Machine-learning estimates, not calculations

cubic InP (indium phosphide) (F-43m), V_{In}-mediated Mo_{In} diffusion, zinc-blende, neutral charge state | ML-estimated r²SCAN | migration barrier 2.03 eV